Machine-learning estimates, not calculations

crystal, method, remark, result
Li(110)/X2 oxyorthosilicate-structured Y₂SiO₅(001) stack, ML-predicted r2SCAN+rVV10, this method failed a lab check: a work of adhesion's change between two substrates, work of interfacial separation per unit area 1.33 J/m2
half-Heusler YPtSb(100) on a tetragonal Ag₂BaGeS₄(001) substrate, ML-predicted r2SCAN+rVV10, -, interface separation energy 1.23 J/m2
tetragonal MnPd(101) on a trigonal La₂O₂S(0001) substrate, ML-predicted r2SCAN+rVV10, this method failed a lab check: work of separation, interface separation energy 1.26 J/m2
tetragonal Sn(100) on a rock-salt InTe(111) substrate, ML-predicted r2SCAN+rVV10, -, interface separation energy 0.78 J/m2
Im-3m Mo(100) on I-4 ZnIn2Te4(100), ML-predicted r2SCAN+rVV10, this method failed a lab check: work of separation, interface separation energy 2.03 J/m2
hexagonal WC(112̄0) on a rhombohedral SrCN₂(112̄0) substrate, ML-predicted r2SCAN+rVV10, this method failed a lab check: work of separation, interface separation energy 1.6 J/m2
Fm-3m Co2MnSi(110) on Cmcm YSi(010), ML-predicted r2SCAN+rVV10, -, interface separation energy 2.61 J/m2
hexagonal Tc(101̄1) on a rhombohedral Ni₃C(011̄2) substrate, ML-predicted r2SCAN+rVV10, -, interface separation energy 4.72 J/m2
CuAu(101)/rock salt-structured TiN(001) stack, ML-predicted r2SCAN+rVV10, "this method has passed no lab check, and failed one on pairs that react", work of interfacial separation per unit area 1.63 J/m2
orthorhombic ZrTe₅(010) on a hexagonal Pt₂Si₃(0001) substrate, ML-predicted r2SCAN+rVV10, -, interface separation energy 0.89 J/m2
CoAl(110) on Re-ended ReB2(0001) (rhenium diboride structure), ML-predicted r2SCAN+rVV10, "this method has passed no lab check, and failed one on pairs that react", work of interfacial separation per unit area 4.8 J/m2
SnSe(100) (Pnma) on a cubic ZrO₂(111) substrate, ML-predicted r2SCAN+rVV10, -, interface separation energy 0.4 J/m2
P63mc GaN(11-20) on I-42d CaGeN2(001), ML-predicted r2SCAN+rVV10, -, interface separation energy 3.11 J/m2
monoclinic ZrTe₃(001) on a tetragonal HfH₂(101) substrate, ML-predicted r2SCAN+rVV10, -, interface separation energy 0.93 J/m2
orthorhombic antiperovskite Sr₃SiO(100) on an orthorhombic Y₃TaO₇(100) substrate, ML-predicted r2SCAN+rVV10, -, interface separation energy 2.04 J/m2
cubic LaNi₂(111) on a CsCl-type HoHg(100) substrate, ML-predicted r2SCAN+rVV10, -, interface separation energy 2.59 J/m2